Surrogate-model predictions

ML-predicted r2SCAN meta-GGA gives Cl migration by the vacancy mechanism in MgO (Fm-3m) (rock-salt, on O's site, paired with a vacancy of O, charge +3) a migration barrier of 2.3 eV.
surrogate r2SCAN meta-GGA predicts that vacancy-mediated Sb diffusion on the Zn sublattice in zinc blende ZnTe (charge state +1) has a migration barrier of 1.66 eV.